# ML estimates for known or invented materials

ML-DFT-r2SCAN run on cubic Ga3MgSn3Y in Pm-3m finished: vibrational free energy (200 K) = -17.0 meV/atom